Output of a DFT surrogate for possibly hypothetical materials (not first-principles results).

1. Fe2Nb2O24P6Ra (space group R3): ML-r2SCAN+U predicted band gap 3.03 eV